Machine-learning estimates, not calculations

Be(0001) on W-ended W2B(001) (CuAl2 structure) was studied in ML-estimated r2SCAN+rVV10 (remark: this method has passed no lab check, and failed one on pairs that react), where its work of separation equals 4.82 J/m².
Pm-3m ScPt3(110) on I4/mmm La2BiO2(103) was studied in ML-estimated r2SCAN+rVV10, where its work of separation equals 2.23 J/m².